Predictions of a model fitted to DFT for materials that may not exist (not calculations)

With ML-RPBE, we obtain for the (-111) surface of Y17Zr6VO36 in P1 a H₂O adsorption energy (RPBE) of -1.0 eV.

Calculations on Sr₂Si₅N₈ in Pnma, no. 62 with ML-r²SCAN+rVV10 yield an enthalpy of formation of -1.5 eV per atom.

With ML-r²SCANh, we obtain for GdTa7O19 in P-6c2 a static dielectric constant ε_0 of 35.

Calculations on ordered Ba₁.₅Ca₀.₅TcN₃ in P3̄m1, no. 164 with ML-r²SCAN yield an ε_∞ (r2SCAN) of 5.4.

With ML-r²SCAN, we obtain for NiIn₅ in P4/mmm, no. 123 a Drude plasma energy ħΩ_p of 7.0 eV.

With ML-r²SCAN+rVV10, we obtain for C₈H₆N₂S₄ in C2/c, no. 15 a hole effective mass m_p* of 4 m0.

Calculations on SrMoO₄(112) with a V(110) overlayer with ML-r²SCAN+rVV10 with HSE06 band edges yield a Schottky barrier height for electrons of 0.7 eV.

With ML-HSE06, we obtain for the (102̄) face of ScAl₃O₆ in C2/m, no. 12 (from the bulk band edges) an ionisation energy of 8.4 eV.

Calculations on glassy Ga₀.₁₅Ge₀.₀₇Sb₀.₀₅Se₀.₇₃ with ML-r²SCAN+D3 (remark: a learned potential made the glass) yield a predicted band gap (tail states excluded) of 1.4 eV.

Calculations on amorphous Hf87Ba13 oxide with ML-r²SCAN+rVV10 (remark: a learned potential made the glass) yield a Young's modulus of 123 GPa.

With ML-r²SCAN, we obtain for the (311̄) face of Ag₅Al₆ in C2/m, no. 12 an E_ads of OH (r2SCAN) of -1.3 eV.

With an ML model of a learned potential, we obtain for amorphous La48Si45Ta7 oxide a mass density (ρ) of 4.9 g/cm^3.